According to ML-r²SCAN on a learned potential's paths, migration of the Ba vacancy in BaSnRuO₅ (space group R3̄m, rhombohedral) (ion charge: 2, path: the easiest) has a migration barrier of 2.17 eV.
At the ML-HSE06 on a learned potential's paths level, migration of the Bi vacancy in Ga₃Bi₂MoO₉ (space group C222₁, orthorhombic) (ion charge: 3, path: the easiest) shows a migration barrier of 2.26 eV.
According to ML-r²SCAN on a learned potential's paths, migration of the Te vacancy in ScTe (space group Cmcm, orthorhombic) (path: the easiest) has a migration barrier of 1.45 eV.
At the ML-r²SCAN on a learned potential's paths level, Si diffusing interstitially in CoSi₂ (space group Fm3̄m, cubic) (path: the easiest) shows a migration barrier of 1.86 eV.
According to ML-r²SCAN on a learned potential's paths, migration of the Si vacancy in CsLaSiO₄ (space group Pnma, orthorhombic) (ion charge: 3, path: the easiest) has a migration barrier of 2.24 eV.
At the ML-r²SCAN on a learned potential's paths level, migration of the C vacancy in Mn₃SbC (space group Pm3̄m, cubic) (path: the easiest) shows a migration barrier of 2.41 eV.
According to ML-r²SCAN on a learned potential's paths, migration of the Zn vacancy in FrZn₂HP₂O₈ (space group Cmce, orthorhombic) (ion charge: -1, path: the easiest) has a migration barrier of 1.02 eV.
According to ML-HSE06 on a learned potential's paths, migration of the Cd vacancy in C₉H₁₁CdClN₆O (space group P1̄, triclinic) (ion charge: 2, path: the easiest) has a migration barrier of 1.29 eV.
According to ML-r²SCAN on a learned potential's paths, Ca diffusing interstitially in CaP₄ (space group P2₁/c, monoclinic) (ion charge: 2, path: the easiest) has a migration barrier of 0.67 eV.
According to ML-HSE06 on a learned potential's paths, Ga diffusing interstitially in Ga₄SbAs₃ (space group P4̄3m, cubic) (ion charge: 3, path: the easiest) has a migration barrier of 0.70 eV.
According to ML-r²SCAN on a learned potential's paths, F migration by the vacancy mechanism in Zr6Pb3F2 (space group C2/m) (path: the easiest) has a migration barrier of 1.59 eV.
According to ML-r²SCAN on a learned potential's paths, Ag migration by the interstitial mechanism in Pt2AgSn (space group P4/mmm) (path: the easiest) has a migration barrier of 0.19 eV.